Estimates from a network trained on simulations

When Sb on Ge's site in BaCu2GeS4 [P3121] (in the growth that favours it most) is calculated with ML-r²SCAN with HSE06 band edges (remark: further charges may be stable), the formation energy (EF = Eg/2) is 1.2 eV.
We ran ML-r²SCAN+rVV10 with HSE06 band edges on an Al vacancy (V_Al) in ordered CdAlTe₁.₅S₀.₅ [No. 5] (at the chemical potential limit most favorable to the defect) (remark: further charges may be stable) and found that its formation energy (EF = Eg/2) is 1.9 eV.
We ran an ML model of the study of a defect (r²SCAN, against HSE06's band edges) on a N atom occupying an O lattice site (N_O) in olivine magnesium orthogermanate (remark: further charges may be stable) and found that its defect formation energy at mid-gap under the most favorable growth conditions is 3.3 eV.
When a Ru atom occupying an As lattice site (Ru_As) in ordered In₀.₇₅Al₀.₂₅As [No. 121] (at the chemical potential limit most favorable to the defect) is calculated with ML-r²SCAN with HSE06 band edges (remark: further charges may be stable), the formation energy (EF = Eg/2) is 2.7 eV.
When H at an interstitial site (Hᵢ) in KLi₄NbO₅ [No. 2] (at the chemical potential limit most favorable to the defect) is calculated with ML-r²SCAN with HSE06 band edges (remark: further charges may be stable), the formation energy (EF = Eg/2) is 1.1 eV.
We ran ML-r²SCAN with HSE06 band edges on a Fe atom occupying a K lattice site (Fe_K) in K₃AgO₂ [No. 72] (at the chemical potential limit most favorable to the defect) (remark: further charges may be stable) and found that its formation energy (EF = Eg/2) is 4.0 eV.
When Sb on Te's site in Zn2TeS [Cm] (in the growth that favours it most) is calculated with ML-r²SCAN with HSE06 band edges (remark: further charges may be stable), the formation energy (EF = Eg/2) is 0.4 eV.
We ran ML-r²SCAN with HSE06 band edges on Au on Zn's site in ZnSiAsP [I212121] (in the growth that favours it most) (remark: further charges may be stable) and found that its formation energy (EF = Eg/2) is 0.9 eV.
We ran ML-r²SCAN+rVV10 with HSE06 band edges on a Cu-on-La antisite defect (Cu_La) in La₃CuSnSe₇ [No. 173] (at the chemical potential limit most favorable to the defect) (remark: further charges may be stable) and found that its formation energy (EF = Eg/2) is 1.3 eV.
When a Ta atom occupying a Mo lattice site (Ta_Mo) in molybdenum diselenide (MoSe₂) [No. 194] (at the chemical potential limit most favorable to the defect) is calculated with ML-r²SCAN+rVV10 with HSE06 band edges (remark: further charges may be stable), the formation energy (EF = Eg/2) is -0.4 eV.
We ran an ML model of the study of a defect (r²SCAN, against HSE06's band edges) on Cu at an interstitial site (Cuᵢ) in SnNbO₄ [No. 8] (remark: further charges may be stable) and found that its defect formation energy at mid-gap under the most favorable growth conditions is 1.0 eV.
We ran ML-r²SCAN with HSE06 band edges on P on Se's site in PdSe [P42/mbc] (in the growth that favours it most) (remark: further charges may be stable) and found that its formation energy (EF = Eg/2) is 1.0 eV.